Surrogate-model predictions

With surrogate HSE06, we obtain for Re on Hf's site next to interstitial O in monoclinic HfO2 (P21/c) (remark: shallow levels aren't counted) a +3/+1 charge-state transition energy above the VBM of 1.52 eV.

Calculations on a complex of P in place of one C atom and a N atom at an interstitial site in 3C-SiC with ML-predicted HSE06 (remark: shallow levels aren't counted) yield a thermodynamic charge transition level (+1/0) from the valence band of 0.9 eV.

Calculations on Cd in place of one Ga atom paired with an O atom at an interstitial site in β-Ga2O3 with ML-predicted HSE06 (remark: shallow levels aren't counted) yield a ε(+2/+1) − E_V of 0.43 eV.

With ML-HSE06, we obtain for one F atom in an interstitial position as a nearest neighbour of the Si_B substitutional defect in hexagonal BN (remark: shallow levels aren't counted) a ε(0/-2) referenced to the valence band edge of 4.78 eV.

Calculations on a single Si atom replacing Zr directly beside an extra Cr atom between lattice sites in monoclinic ZrO2 with ML-HSE06 (remark: shallow levels aren't counted) yield a +2/+1 level relative to the VBM of 2.82 eV.

Calculations on the oxygen vacancy next to interstitial chromium in rutile TiO2 (P42/mnm) with estimated HSE06 (remark: shallow levels aren't counted) yield a +6/+5 thermodynamic level (from VBM) of 0.19 eV.

Calculations on a V_In vacancy beside S substituting for O in bixbyite In2O3 with surrogate HSE06 (remark: shallow levels aren't counted) yield a transition level for +1/-1 relative to the VBM of 2.4 eV.

With ML-estimated HSE06, we obtain for the K-on-Al substitution directly beside As at a site normally held by N in wurtzite AlN (P63mc) (remark: shallow levels aren't counted) a transition level above valence band (+2/+1) of 1.2 eV.

Calculations on the Se_S-Ni_i complex in bulk 2H-MoS2 with surrogate HSE06 (remark: shallow levels aren't counted) yield a transition level for +1/0 relative to the VBM of 0.72 eV.

Calculations on an interstitial K atom directly beside a single As atom replacing Si in alpha-quartz SiO2 (P3221) with ML-estimated HSE06 (remark: shallow levels aren't counted) yield a (+2/+1) level measured from the valence band maximum of 2.9 eV.

Calculations on fluorine substituting for silicon beside a Bi_Si substitution in diamond cubic Si with ML-HSE06 (remark: shallow levels aren't counted) yield a location of ε(+1/0) above the valence band edge of 0.49 eV.

With estimated HSE06, we obtain for substitutional Te on the O sublattice paired with a C_i interstitial in alpha-Al2O3 (R-3c) (remark: shallow levels aren't counted) an energy of the +2/+1 transition above the valence band top of 2.86 eV.

Calculations on the Zr_Be substitutional defect and the I-on-O substitution on neighbouring sites in wurtzite BeO with ML-HSE06 (remark: shallow levels aren't counted) yield a ε(0/-1) above the valence band maximum of 7.58 eV.

Calculations on the C_O-Na_Mg complex in MgO (Fm-3m) with ML-HSE06 (remark: shallow levels aren't counted) yield a +2/+1 ionization level above the VBM of 2.12 eV.

With ML-predicted HSE06, we obtain for a single C atom replacing Ga and one Ba atom in place of a host Ga atom on neighbouring sites in α-GaN (remark: shallow levels aren't counted) a transition level above valence band (+1/0) of 0.99 eV.

With ML-HSE06, we obtain for a complex of F on the C site and Te replacing a C atom in C (Fd-3m) (remark: shallow levels aren't counted) a +2/+1 level, VBM-referenced of 0.67 eV.

Calculations on calcium at a silicon site next to iron at a silicon site in beta-Si3N4 (P63/m) with ML-HSE06 (remark: shallow levels aren't counted) yield a +1/0 ionization level above the VBM of 0.32 eV.

Calculations on Cd at a site normally held by Zr with the Al-on-Zr substitution as its nearest neighbour in HfZrO4 (Pc) (an ordered alloy) with ML-HSE06 (remark: shallow levels aren't counted) yield a transition level above valence band (+1/0) of 0.67 eV.

With ML-predicted HSE06, we obtain for As on Ge's site next to Ca on Ge's site in germanium (remark: shallow levels aren't counted) a transition level above valence band (+1/-1) of 0.1 eV.

Calculations on a nearest-neighbor pair of a Ni interstitial and interstitial Cl in Si2N2O (Cmc21) with ML-predicted HSE06 (remark: shallow levels aren't counted) yield a ε(+1/0) − E_V of 2.17 eV.

Calculations on the Cu_Hf-Zn_Hf complex in hafnon (HfSiO4) with surrogate HSE06 (remark: shallow levels aren't counted) yield a ε(+1/0) − E_V of 0.35 eV.

With surrogate HSE06, we obtain for substitutional W on the Zn sublattice beside Sc on the Zn site in crystalline InGaZnO4, with Ga and Zn ordered in rows (remark: shallow levels aren't counted) a transition level above valence band (+5/+4) of 1.31 eV.